Estimated by a model fitted to DFT

tetragonal TaMoN(001)/hexagonal Tm(10-10) | surrogate r2SCAN+rVV10 | work of separation: 2.51 J/m^2
Fm-3m YH2(111) on I4/mmm TiAl3(001) | surrogate r2SCAN+rVV10 | work of separation: 1.99 J/m^2
cubic NbFeSb(110)/tetragonal CuGaS2(110) | surrogate r2SCAN+rVV10 | work of separation: 1.45 J/m^2
cubic TbMg(100)/hexagonal Zr(0001) | surrogate r2SCAN+rVV10 | work of separation: 2.65 J/m^2